## Zn4PtY5 in P4/mmm
ML-DFT (r2SCAN) results
resistivity times mean free path along worst axis: 22.2 ×10⁻¹⁶ Ω m²